{"formula": "K2Ba2TeO6", "sg": "Pm", "case": "fluorine replacing tellurium", "xc": "ML-HSE06", "remark": "further charges may be stable", "ε(1+/0) − Ev [eV]": 1.29}
{"formula": "Mg2HgCdS4", "sg": "I-42m", "case": "In on Cd's site", "xc": "ML-r2SCAN with HSE06 band edges", "remark": "further charges may be stable", "ε(1+/0) − Ev [eV]": 2.54}
{"formula": "MgSiP2", "sg": "Pna2_1", "case": "sulfur replacing phosphorus", "xc": "ML-r2SCAN with HSE06 band edges", "remark": "further charges may be stable", "ε(1+/0) − Ev [eV]": 1.85}
{"formula": "SrCuTiS3", "sg": "Pbca", "case": "F on S's site", "xc": "ML-HSE06", "remark": "further charges may be stable", "ε(1+/0) − Ev [eV]": 1.06}
{"formula": "PdZr2S4", "sg": "C2/m", "case": "S on Pd's site", "xc": "ML-r2SCAN+rVV10 with HSE06 band edges", "remark": "further charges may be stable", "ε(1+/0) − Ev [eV]": 0.39}
{"formula": "C12H14O5S", "sg": "P-1", "case": "chlorine replacing oxygen", "xc": "ML-r2SCAN with HSE06 band edges", "remark": "further charges may be stable", "ε(1+/0) − Ev [eV]": 1.33}
{"formula": "BaPbF6", "sg": "R-3", "case": "Ge on F's site", "xc": "ML-HSE06", "remark": "further charges may be stable", "ε(1+/0) − Ev [eV]": 4.03}
{"formula": "NbO(AsO4)", "sg": "P4/n", "case": "interstitial oxygen", "xc": "ML-r2SCAN with HSE06 band edges", "remark": "further charges may be stable", "ε(1+/0) − Ev [eV]": 2.25}
{"formula": "CaO", "sg": "Fm-3m", "case": "vacant oxygen site", "xc": "ML-r2SCAN with HSE06 band edges", "remark": "further charges may be stable", "ε(1+/0) − Ev [eV]": 3.86}
{"formula": "RbAcCr2O8", "sg": "P-6m2", "case": "nitrogen replacing oxygen", "xc": "ML-HSE06", "remark": "further charges may be stable", "ε(1+/0) − Ev [eV]": 1.52}
{"formula": "ScIrSe", "sg": "P2_13", "case": "vacant selenium site", "xc": "ML-HSE06", "remark": "further charges may be stable", "ε(1+/0) − Ev [eV]": 0.36}
{"formula": "MoS2", "sg": "P6_3/mmc", "case": "fluorine replacing sulfur", "xc": "ML-HSE06", "remark": "further charges may be stable", "ε(1+/0) − Ev [eV]": 0.61}